At the ML-DFT-r2SCAN level, InCo6La12 (space group P6_3/m, hexagonal) shows a current spin polarisation P of 7 %.
At the ML-DFT-r2SCAN level, I6Rh5Mn (space group P2/m, monoclinic) shows a current spin polarisation P of 10 %.
At the ML-DFT-r2SCAN level, Fe3Mg (space group Cmmm) shows a current spin polarisation P of 65 %.
According to ML-DFT-r2SCAN, W6Co18Cr7V8Mg3 (space group P4/mmm, tetragonal) has a current spin polarisation P of 24 %.
According to ML-DFT-r2SCAN, Ti2GaCu2HgMo2 (space group Cmm2) has a current spin polarisation P of 1 %.
According to ML-DFT-r2SCAN, CrCdP (space group P-62m) has a current spin polarisation P of 9 %.
At the ML-DFT-r2SCAN level, CuNi2Hf (space group I4/mmm, tetragonal) shows a current spin polarisation P of 8 %.
At the ML-DFT-r2SCAN level, AuCu2Pt (space group Pmmm, orthorhombic) shows a current spin polarisation P of 20 %.
At the ML-DFT-r2SCAN level, Hf5U4P10 (space group C2/m, monoclinic) shows a current spin polarisation P of -31 %.
At the ML-DFT-r2SCAN level, Ru2FeIn6Ba24 (space group Cmmm, orthorhombic) shows a current spin polarisation P of -2 %.
At the ML-r2SCAN+rVV10 level, GeV4Te8 (space group F-43m, cubic) shows a current spin polarisation P of -36 %.
According to ML-DFT-r2SCAN, Pt3Ir2CuSc4 (space group C2/m, monoclinic) has a current spin polarisation P of 3 %.
At the ML-DFT-r2SCAN level, SrMnAl4 (space group Pmma) shows a current spin polarisation P of 11 %.
At the ML-DFT-r2SCAN level, Cu2Cr7Mg7Y15La7 (space group P4/mmm, tetragonal) shows a current spin polarisation P of -1 %.
According to ML-DFT-r2SCAN, Fe4YGe (space group P6/mmm, hexagonal) has a current spin polarisation P of 56 %.
According to ML-DFT-r2SCAN, SnVCr6 (space group P4/mmm, tetragonal) has a current spin polarisation P of 15 %.
At the ML-DFT-r2SCAN level, Co3Pd2Cr (space group Cmmm, orthorhombic) shows a current spin polarisation P of 12 %.
At the ML-DFT-r2SCAN level, Cu21Mo2Ge6 (space group C2/m, monoclinic) shows a current spin polarisation P of 8 %.
At the ML-DFT-r2SCAN level, NiRh2Sr (space group R-3m, rhombohedral) shows a current spin polarisation P of 14 %.
At the ML-DFT-r2SCAN level, Cu4PdMn (space group C2/m, monoclinic) shows a current spin polarisation P of 43 %.
According to ML-DFT-r2SCAN, AgRhNiMn (space group I4/mmm, tetragonal) has a current spin polarisation P of 35 %.
According to ML-DFT-r2SCAN, Ni2Th7Te2 (space group Imm2, orthorhombic) has a current spin polarisation P of 7 %.
According to ML-DFT-r2SCAN, TlCo4Mn (space group F-43m, cubic) has a current spin polarisation P of 55 %.
At the ML-DFT-r2SCAN level, CrNi2Ga3 (space group Cmmm) shows a current spin polarisation P of 15 %.